Al27.8Pb8.7Hf5.9Y3.2O29.4N25 glass | ML-r2SCAN (remark: a learned potential made the glass) | static dielectric constant ε_0: 15.2
Sb-Se-Te glass (28 at.% Se and 7 at.% Te, balance Sb) | ML-r2SCAN (remark: a learned potential made the glass) | static dielectric constant ε_0: 41.8
amorphous Fe51Si49 oxide | ML-r2SCAN (remark: a learned potential made the glass) | static dielectric constant ε_0: 7.10
In-Si-Te-Ga glass (29 at.% Si, 29 at.% Te and 8 at.% Ga, balance In) | ML-r2SCAN (remark: a learned potential made the glass) | static dielectric constant ε_0: 23.9